Predictions of a model fitted to DFT for real and hypothetical materials (not calculations).

With ML-r2SCAN, we obtain for an AlTl electrode on amorphous Al$_2$O$_3$ (remark: a learned potential made the glass; this method failed a lab check) an effective work function of 3.64 eV.
Calculations on an Al$_3$Ir electrode on amorphous HfO$_2$ with ML-r2SCAN (remark: a learned potential made the glass; this method failed a lab check) yield an effective work function of 3.48 eV.
With ML-r2SCAN, we obtain for a Nb$_3$Au electrode on amorphous HfO$_2$, with 4.5 interfacial O atoms per nm² (remark: a learned potential made the glass; this method failed a lab check) an effective work function of 4.11 eV.
Calculations on a Zn$_3$Hf electrode on amorphous HfO$_2$, with 7 interfacial O atoms per nm² with ML-r2SCAN (remark: a learned potential made the glass; this method failed a lab check) yield an effective work function of 4.06 eV.
Calculations on crystalline MoW on amorphous Al2O3 with 7 O/nm² between them with ML-r2SCAN (remark: a learned potential made the glass; this method failed a lab check) yield an effective work function of 4.88 eV.
With ML-r2SCAN, we obtain for IrLa on amorphous ZrO2 with 4.5 O/nm² between them (remark: a learned potential made the glass; this method failed a lab check) an effective work function of 3.59 eV.
Calculations on a Lu$_3$Pt electrode on amorphous HfO$_2$, with 4.5 interfacial O atoms per nm² with ML-r2SCAN (remark: a learned potential made the glass; this method failed a lab check) yield an effective work function of 3.35 eV.
With ML-r2SCAN, we obtain for a W$_3$Ir electrode on amorphous ZrO$_2$ (remark: a learned potential made the glass; this method failed a lab check) an effective work function of 4.16 eV.
With ML-r2SCAN, we obtain for a SnTa electrode on amorphous HfO$_2$ (remark: a learned potential made the glass; this method failed a lab check) an effective work function of 4.37 eV.
With ML-r2SCAN, we obtain for a largely disordered Al$_3$Pt electrode on amorphous HfO$_2$, with 7 interfacial O atoms per nm² (remark: a learned potential made the glass; this method failed a lab check) an effective work function of 3.50 eV.
Calculations on a Mn$_3$Be electrode on amorphous SiO$_2$ with ML-r2SCAN (remark: a learned potential made the glass; this method failed a lab check) yield an effective work function of 4.15 eV.
Calculations on a crystalline V$_3$AlN$_4$ electrode on amorphous ZrO$_2$, with 2 interfacial O atoms per nm² with ML-r2SCAN (remark: a learned potential made the glass; this method failed a lab check) yield an effective work function of 4.16 eV.
Calculations on a largely disordered La$_3$Tl electrode on amorphous ZrO$_2$ with ML-r2SCAN (remark: a learned potential made the glass; this method failed a lab check) yield an effective work function of 3.52 eV.
Calculations on a crystalline Zr$_3$WN$_4$ electrode on amorphous Al$_2$O$_3$ with ML-r2SCAN (remark: a learned potential made the glass; this method failed a lab check) yield an effective work function of 4.51 eV.
With ML-r2SCAN, we obtain for a crystalline CdRe electrode on amorphous HfO$_2$ (remark: a learned potential made the glass; this method failed a lab check) an effective work function of 3.97 eV.
With ML-r2SCAN, we obtain for a PbTc electrode on amorphous ZrO$_2$ (remark: a learned potential made the glass; this method failed a lab check) an effective work function of 4.17 eV.